Estimated by a model fitted to DFT

- ZnSe, interstitial Au atom, q = +1, zinc-blende: ML-estimated r2SCAN activation energy for migration 0.42 eV